Output of a DFT surrogate for real and hypothetical materials (not first-principles results):

According to ML-r2SCAN+U and HSE06, tetragonal Fe2La2BaO7 [#107] has a frequency of the highest polar LO mode of 695 cm^-1.
At the ML-r2SCAN level, trigonal IrSnF6 (0001) [#163] (from the bulk band edges) shows an electron affinity χ of 6.13 eV.
At the ML-r2SCAN+SOC level, tetragonal In2Pr2K2Se5O5 [#129] shows a conduction-band spin splitting of 0.0 meV.
At the ML-r2SCAN level, orthorhombic Zn8Ag3In3 [#71] shows an ε_2^inter(3 eV) of 8.0.
At the ML-r2SCAN with HSE06 band edges level, a CuGa2/AlGaAs2(001) Schottky junction (remark: this method failed a lab check) shows a p-type barrier height of 0.73 eV.
According to ML-r2SCAN+U, cubic TeCrO3 [#221] has a magnitude of the spin polarisation P at the Fermi energy of 67.1 %.
At the ML-HSE06 level, RbKF2 [P4/nmm] shows an estimated minimum direct energy gap of 7.77 eV.
At the ML-r2SCAN+rVV10 level, ZrTeS [P3m1] shows an ε_2^inter(2 eV) of 12.6.